Properties predicted by machine learning for known or invented materials (not simulated directly):

When the rhombohedral neodymium aluminate (0001)/cubic barium magnesium tungstate (111) interface is calculated with ML-r2SCAN+rVV10 with HSE06 band edges (remark: 4f levels left out), the valence band offset E$_{v}$(film) − E$_{v}$(substrate) is -0.70 eV.
When the monoclinic yttrium orthosilicate (10$\bar{1}$)/titanium dioxide (100) (P4$_{2}$/mnm) interface is calculated with ML-r2SCAN+rVV10 with HSE06 band edges, the valence band offset E$_{v}$(film) − E$_{v}$(substrate) is -0.51 eV.
When the cubic potassium zinc fluoride (100)/trigonal CaMg$_{2}$Bi$_{2}$(0001) interface is calculated with ML-r2SCAN+rVV10 with HSE06 band edges, the valence band offset E$_{v}$(film) − E$_{v}$(substrate) is -5.52 eV.
When the orthorhombic Ba$_{5}$Sb$_{4}$(001)/monoclinic aluminum niobate (20$\bar{1}$) interface is calculated with ML-r2SCAN+rVV10 with HSE06 band edges, the valence band offset E$_{v}$(film) − E$_{v}$(substrate) is 4.06 eV.